formula & symmetry & method & result \\
\hline
Zn$_{2}$Y$_{5}$Te$_{2}$ & Cmce & ML-r²SCAN+rVV10 & max. plasma freq. 1.6 eV \\
Lu10Hf10Sc3Sn2 & P4/mbm & ML-r2SCAN & absorptive part ε$_{2}$ of the complex permittivity for 633 nm light 18 \\